Approximate values from a learned model for known or invented materials

When a film of Sr₃Sn₂O₇(100) (Cmcm) on TiCoSb(110) (F4̄3m) is calculated with ML-r²SCAN+rVV10, the shortest distance across is 1.9 Å.
When a film of AlSb(110) (F4̄3m) on PbS(110) (Fm3̄m), coincidence cell 3 is calculated with ML-r²SCAN+rVV10, the shortest distance across is 2.3 Å.
We ran ML-r²SCAN+rVV10 on a film of YNi₂(110) (Fd3̄m) on V₂GaC(0001) (P6₃/mmc) and found that its shortest distance across is 2.3 Å.
We ran ML-r²SCAN+rVV10 on a film of SmSF(001) (P4/nmm) on KYS₂(0001) (R3̄m), coincidence cell 2 and found that its shortest distance across is 3.2 Å.
When a film of TlInS₂(101̄0) (P6₃/mmc) on Si(111) (Fd3̄m), coincidence cell 2 is calculated with ML-r²SCAN+rVV10, the shortest distance across is 2.2 Å.
We ran ML-r²SCAN+rVV10 on a film of SrSn₂As₂(0001) (R3̄m) on Si₃Ge(210) (P4̄m2) [diamond structure (310)] and found that its shortest distance across is 2.6 Å.
When C2/m Al2O3(100) on P2/c ZnWO4(010) is calculated with ML-r²SCAN+rVV10, the shortest distance across is 2.0 Å.
We ran ML-r²SCAN+rVV10 on Cmc21 Sr2Nb2O7(010) on R-3m Ba3As2O8(0001) and found that its shortest distance across is 2.7 Å.